Learned estimates of DFT results for known or invented materials:

According to ML-r2SCAN meta-GGA, Ta$_4$Nb$_4$Ru$_3$W$_{21}$ (P4/mmm, no. 123) has a resistivity at 300 K of 7.9 μΩ cm.
At the ML-r2SCAN meta-GGA level, Ti$_6$In$_6$Se$_5$O$_5$ (C2, no. 5) shows a resistivity at 300 K of 92 μΩ cm.
At the ML-r2SCAN meta-GGA level, Cr5Se8 (C2/m) shows a resistivity at 300 K of 120 μΩ cm.
According to ML-r2SCAN meta-GGA, LuI$_2$ (Fm$\bar{3}$m, no. 225) has a resistivity at 300 K of 95 μΩ cm.
At the ML-r2SCAN meta-GGA level, CoIn$_3$ (Pmmm, no. 47) shows a resistivity at 300 K of 38.6 μΩ cm.
According to ML-r2SCAN meta-GGA, ScAs$_3$ (Im$\bar{3}$, no. 204) has a resistivity at 300 K of 64 μΩ cm.
According to ML-r2SCAN meta-GGA, Zr$_2$Be$_2$C$_3$ (R$\bar{3}$m, no. 166) has a resistivity at 300 K of 17.1 μΩ cm.
According to ML-PBEsol + SOC, VNi$_6$Pd (C2/m, no. 12) has a resistivity at 300 K of 19.9 μΩ cm.